Surrogate-model predictions

We ran ML-estimated r2SCAN+rVV10 on cubic Ir3Ge7(110) on a hexagonal Cr2AlC(0001) substrate and found that its work of separation is 4 J/m². We ran ML-estimated r2SCAN+rVV10 on tetragonal WSi2(001) on a Pu2C3-type Y2C3(100) substrate and found that its work of separation is 2.35 J/m². When trigonal PtSe2(0001) on a tetragonal HgCdTe2(100) [zincblende (110)] substrate is calculated with ML-estimated r2SCAN+rVV10 (remark: this method failed a lab check: work of separation), the work of separation is 0.27 J/m². We ran ML-estimated r2SCAN+rVV10 on cubic SrMg(100) on a cubic LiBr(100) substrate (remark: this method failed a lab check: work of separation) and found that its work of separation is 0.35 J/m². When cubic CoSi(100) on a tetragonal BPO4(100) substrate is calculated with ML-estimated r2SCAN+rVV10 (remark: this method failed a lab check: work of separation), the work of separation is 0.47 J/m². When Pn-3m Cu2O(110) on P21/m ZrSe3(001) is calculated with ML-estimated r2SCAN+rVV10, the work of separation is 0.8 J/m². When TaN(10-10) (P-62m) on a tetragonal BaAu2O4(110) substrate is calculated with ML-estimated r2SCAN+rVV10 (remark: this method failed a lab check: work of separation), the work of separation is 3.96 J/m². We ran ML-estimated r2SCAN+rVV10 on rhombohedral Bi2Se3(0001) on a monoclinic HfS3(001) substrate and found that its work of separation is 0.27 J/m². When tetragonal YB4(100) on a trigonal CaZn2P2(0001) substrate is calculated with ML-estimated r2SCAN+rVV10 (remark: this method failed a lab check: work of separation), the work of separation is 2.06 J/m². When fluorite-type NiSi2(110) on a hexagonal SrPd5(0001) substrate is calculated with ML-estimated r2SCAN+rVV10, the work of separation is 3.63 J/m². We ran ML-estimated r2SCAN+rVV10 on hexagonal LiPd(10-10) on a hexagonal InGaO3(11-20) substrate (remark: this method failed a lab check: work of separation) and found that its work of separation is 2.08 J/m². We ran ML-estimated r2SCAN+rVV10 on P4/mmm BaNb7O9(001) on P213 CoSi(100) and found that its work of separation is 1.96 J/m².